Calculated results with some random noise added

Q: What does approximate HSE06 give for Sc on Hf's site next to Sc on Hf's site in monoclinic HfO2 (P21/c) (remark: the host may rearrange around Sc_Hf–Sc_Hf(+2); the host may rearrange around Sc_Hf–Sc_Hf(+1))?
A: The transition level above valence band (+2/+1) is -0.27 eV.